Q: What does ML-DFT (r2SCAN) give for the (001) facet of Mg3TaSi6W2 in Amm2?
A: The Ead of O using r²SCAN is -1.36 eV.

Q: What does an ML model of the study of adsorption in HSE06+D4 (starting from r2SCAN's structures) give for the (10-1) surface of Ti4IrIn in C2/m?
A: The O adsorption energy (HSE06+D4) is -3.22 eV.

Task: estimate the ML-RPBE result for the (112) surface of Gd4Y3Sn8As3 in Pna21.
Answer: DFT (RPBE) adsorption energy for N* -0.28 eV

Q: What does an ML model of the study of adsorption in HSE06 (starting from r2SCAN's structures) give for the (211) facet of GdVB4 in Pbam?
A: The ΔE_H* (HSE06) is -1.50 eV.